Formula & Theory & Remark & Formation energy [eV/atom] \\
\hline
amorphous GeSiSe (atomic ratio Ge:Si:Se = 6:27:67) & ML-r2SCAN+rVV10 & a learned potential made the glass & -0.34 \\
amorphous Si–Zr–O (24 at.% Si, 9.3 at.% Zr and 66.7 at.% O) & ML-r2SCAN+rVV10 & a learned potential made the glass & -3.13 \\
amorphous SiN:H (44 at.% Si, 24 at.% N and 32 at.% H, mass density 2.651 g cm⁻³) & ML-r2SCAN+rVV10 & a learned potential made the glass & -0.28 \\
CaSi glass (atomic ratio Ca:Si = 61:39) & ML-r2SCAN & a learned potential made the glass & -0.30 \\
amorphous Nb48Zr38Ta14 oxide & ML-r2SCAN+rVV10 & a learned potential made the glass & -3.16 \\
amorphous Al48Hf38La14 oxynitride with 15% N & ML-r2SCAN+rVV10 & a learned potential made the glass & -3.18 \\
amorphous Nb71Zr22Te7 oxide & ML-r2SCAN+rVV10 & a learned potential made the glass & -2.90 \\
amorphous P–Ca–O (19.5 at.% P, 15.9 at.% Ca and 64.6 at.% O) & ML-r2SCAN+rVV10 & a learned potential made the glass & -2.90 \\
amorphous GeTeSe (atomic ratio Ge:Te:Se = 7:49:44) & ML-r2SCAN+rVV10 & a learned potential made the glass & 0.05 \\
FeCoY glass (atomic ratio Fe:Co:Y = 53:41:6) & ML-r2SCAN & a learned potential made the glass & 0.05 \\
amorphous SiC:H (27 at.% Si, 63 at.% C and 10 at.% H, mass density 2.137 g cm⁻³) & ML-r2SCAN+rVV10 & a learned potential made the glass & 0.43 \\
amorphous CoFeYTe (atomic ratio Co:Fe:Y:Te = 29:26:11:34) & ML-r2SCAN & a learned potential made the glass & -0.15 \\